## amorphous Si33B27Al22Ti18 oxide
ML-r²SCAN+rVV10 results
remark: a learned potential made the glass
formation energy: -2.9 eV atom⁻¹

## melt-quenched amorphous B–C–N–H (43 at.% B, 22 at.% C, 31 at.% N and 4 at.% H, 2.029 g/cc)
ML-r²SCAN+rVV10 results
remark: a learned potential made the glass
formation energy: -0.4 eV atom⁻¹

## melt-quenched amorphous Ba$_{31}$Se$_{57}$Si$_{12}$
ML-r²SCAN+rVV10 results
remark: a learned potential made the glass
formation energy: -1.4 eV atom⁻¹

## amorphous As13Te52Se35
ML-r²SCAN+rVV10 results
remark: a learned potential made the glass
formation energy: 0.1 eV atom⁻¹

## melt-quenched amorphous Zn$_{0.38}$Sn$_{0.34}$W$_{0.28}$O$_{1.9}$
ML-r²SCAN+rVV10 results
remark: a learned potential made the glass
formation energy: -1.9 eV atom⁻¹

## melt-quenched amorphous AlZrSiO$_x$N$_y$ (Al:Zr:Si = 78:11:11, O:N = 78:22)
ML-r²SCAN+rVV10 results
remark: a learned potential made the glass
formation energy: -2.8 eV atom⁻¹

## melt-quenched amorphous Si$_{0.63}$B$_{0.23}$Al$_{0.14}$O$_{1.815}$
ML-r²SCAN+rVV10 results
remark: a learned potential made the glass
formation energy: -2.9 eV atom⁻¹

## melt-quenched amorphous Si–C–H (20 at.% Si, 64 at.% C and 16 at.% H, 2.766 g/cc)
ML-r²SCAN+rVV10 results
remark: a learned potential made the glass
formation energy: 0.4 eV atom⁻¹